Estimated by a model fitted to DFT

P-6m2 ZrTe(10-11) on Pmmn CuTe(001)
functional: surrogate r²SCAN+rVV10
interface separation energy: 1.26 J/m2

BaZrO3(110) (Pm-3m)/Gd2Sn2O7(110) (Fd-3m) interface
functional: surrogate r²SCAN+rVV10
interface separation energy: 1.44 J/m2